Crystal; Space group; Theory; Result
YCoB2O6; R3; ML-r2SCAN+U; shear modulus 84 GPa
hexagonal AlLa3LiSiS8; P63; ML-HSE06 hybrid DFT; estimated band gap 0.98 eV